Surrogate-model predictions

[surrogate HSE06 hybrid DFT] monoclinic HfO2, (V_Hf + Na_i) complex: pairing energy for neutral pair from neutral constituents (positive means attraction) = 5.92 eV
[ML-estimated HSE06 hybrid DFT] α-Al2O3 [R-3c, no. 167], (Cl_O + Fe_Al) complex: pairing energy for (Cl_O–Fe_Al)^{2-} formed from Cl_O^{1-} + Fe_Al^{1-} (positive means attraction) = 1.78 eV
[ML-HSE06 hybrid DFT] 4H-SiC [P63mc, no. 186], (Bi_C + Cl_C) complex (remark: shallow levels aren't counted): transition level (4+/3+) above Ev = 1.32 eV
[ML-HSE06 hybrid DFT] monoclinic ZrO2 [P21/c, no. 14], (Ag_Zr + V_O) complex: pairing energy for (Ag_Zr–V_O)^{0} formed from Ag_Zr^{2-} + V_O^{2+} (positive means attraction) = 1.95 eV